Output of a DFT surrogate (not calculations)

[ML-DFT (r2SCAN)] Cr₄HgMnS₈ [F4̄3m, no. 216]: shear modulus = 34.9 GPa
[ML-DFT (r2SCAN)] SeNi₂As₂ [Amm2, no. 38]: resistivity at 300 K = 27.3 μΩ cm